Machine-learning estimates, not calculations

P4/mmm CuAu(101) on P6/mmm SrPd5(10-10) by estimated r²SCAN+rVV10 => work of separation W_sep 2.93 J m-2
Ca(001)/PtSi(111) (MnP type) by estimated r²SCAN+rVV10 (remark: this method has passed no lab check, and failed one on pairs that react) => work of separation W_sep 2.3 J m-2
monoclinic MoO2(10-1)/Ag2F(10-10) by estimated r²SCAN+rVV10 => work of separation W_sep 0.76 J m-2
Fe3C(010)/SrAgP(0001) by estimated r²SCAN+rVV10 (remark: this method failed a lab check: work of separation) => work of separation W_sep 2.21 J m-2